# Approximate values from a learned model for known or invented materials

compound; functional; remark; conduction band offset E_c(insulator) − E_c(semiconductor) [eV]
a-B0.8Sc0.2O1.5/tungsten diselenide monolayer heterojunction; ML-r²SCAN with hybrid band edges; "a learned potential made the glass; this method failed a lab check"; 2.3